Values estimated by a neural network for real and hypothetical materials (not first-principles results)

ML-r²SCAN predicts that orthorhombic ZrMoMn (Imma, #74) has a plasma frequency of 3.2 eV.